{"compound": "KCu₂Ge₂", "space_group": "I4/mmm, #139", "method": "ML-r2SCAN meta-GGA", "estimated bandgap [eV]": 0.00}
{"compound": "FeNb2O6", "space_group": "Pbcn", "system": "O migration by the vacancy mechanism, charge: -2, path: the easiest", "method": "ML-r2SCAN+U on a learned potential's paths", "migration barrier [eV]": 1.02}